Approximate values: calculated results with some random noise added.

The approximate r²SCAN (Ansatz, on a learned potential's structure, grain ang: 18, mesh ang: 32, relaxed ang: 12) prediction for the segregation energy per defect of a Σ13(510) grain boundary in Mo with vacancies at both the loose site and the tight site is about -3.25 eV.
The predicted segregation energy per defect for the C-decorated Ru (11-22) grain boundary (interstitial sites 2 and 3 occupied), using approximate LDA (VASP, on a learned potential's structure), is about -1.18 eV.
When a (10-15) grain boundary in Ru with C in hole 2 and S for its roomy atom and S for its tight atom is treated with approximate r²SCAN (Ansatz, relaxing), the segregation energy per defect is -1.7 eV.
Going by approximate r²SCAN (Ansatz, on a learned potential's structure, coarse mesh), the segregation energy per defect for the rhodium Σ5(310) boundary with an interstitial boron impurity at site #1 should be about -1.11 eV.
If you need the segregation energy per defect for the Σ3(111) Cu grain boundary with two vacancies (large-volume site and compressed site, 3-fold supercell), approximate r²SCAN (Ansatz, relaxing) gives about 0.1 eV.
We report the approximate LDA (VASP, on a learned potential's structure) segregation energy per defect for a Σ = 5 (310) coincidence-site-lattice boundary in Mo with C occupying interstitial void 3 in a 2-fold cell as about -2.96 eV.
Based on approximate r²SCAN (VASP, on a learned potential's structure, coarse mesh), the segregation energy per defect for the Si-doped Rh Σ11(113) GB (tight substitutional site) is estimated at -0.28 eV.
The approximate r²SCAN (VASP, on a learned potential's structure, cutoff ev: 450, mesh ang: 32, semicore: True) data give the segregation energy per defect for a Σ13(134) Rh grain boundary with S at interstitial site 3 as about -2.95 eV.
For the O-decorated (10-12) grain boundary of Ru (interstitial site no. 2), the approximate r²SCAN (Ansatz, on a learned potential's structure, mesh ang: 32) segregation energy per defect is -1.5 eV.
What does approximate r²SCAN (VASP, on a learned potential's structure, cutoff ev: 450, mesh ang: 32, semicore: True) give for the segregation energy per defect of the S-decorated (11-23) grain boundary of Ru (interstitial site no. 2)? -2.42 eV.
Note on the P-doped Co Σ11(113) GB (tight substitutional site): segregation energy per defect with approximate LDA (VASP, mesh ang: 32) is about -0.02 eV.
Approximate r²SCAN (VASP, on a learned potential's structure, cutoff ev: 450, mesh ang: 32, semicore: True) | a Σ9(221) grain boundary in Mo with S in hole 1 | segregation energy per defect | about -3.0 eV
For the Mo Σ11(332) GB with O substituted at its most open site and S at its most compressed site, the approximate HSE06 (Ansatz, on a learned potential's structure, mesh ang: 32) segregation energy per defect is about -1.88 eV.
Note that the approximate r2SCAN segregation energy per defect for the Σ5(310) Ir GB interstitially co-doped with B at position 1 and C at position 2 is -2.09 eV.
The approximate r2SCAN result for the segregation energy per defect of a Σ19(116) boundary in copper with carbon occupying both interstice 1 and the spacious substitutional site is about -1.29 eV.
In this work, the segregation energy per defect for the Σ13(134) Mo grain boundary with a vacant tight Mo site, co-doped with O in interstitial position 3 and C on the open Mo site at the approximate r2SCAN level is about -1.53 eV.
For a Σ3(111) grain boundary in Ir with H in hole 2 and H in hole 3, in a 2-fold cell, the segregation energy per defect expected from approximate r²SCAN (Ansatz, relaxing) is about -0.43 eV.
